* Rb5Y2Au3O10 (P-31m): ML-r²SCAN+rVV10 energy offset of the second conduction band from the first 0.19 eV
* Ra3Al2P4 (Pnnm): ML-r²SCAN+rVV10 energy offset of the second conduction band from the first 0.10 eV
* La2HfN2Se2 (I4/mmm): ML-r2SCAN energy offset of the second conduction band from the first 0.08 eV
* Cs5Li10Br6N3 (Immm): ML-r2SCAN energy offset of the second conduction band from the first 0.50 eV
* AcAgOS (P4/nmm): ML-r2SCAN energy offset of the second conduction band from the first 1.53 eV
* K4MgBeSi2O8 (P1): ML-r2SCAN energy offset of the second conduction band from the first 2.00 eV
* YPO4 (P6_422): ML-r2SCAN energy offset of the second conduction band from the first 0.41 eV
* TlPbAsSe3 (P21/c): ML-r2SCAN energy offset of the second conduction band from the first 0.08 eV